# Values estimated by a neural network for possibly hypothetical materials (not simulated directly)

We ran ML-r2SCAN+rVV10 shifted to the HSE06 gap on LuSCl (Pmmn) and found that its direct absorption edge (α = 10 μm⁻¹) is 4.7 eV.
We ran ML-r2SCAN+rVV10 shifted to the HSE06 gap on K₂ScSbTe₄ (Cc) and found that its long-wavelength Δn is 0.5.
When BaP₂SnSe₄ (I222) is calculated with ML-HSE06, the high-frequency polarizability α_∞ is 40 Å³ per formula unit.
We ran ML-r²SCAN on YAg₂Ni₃ (P4/mmm) and found that its L* value is 81.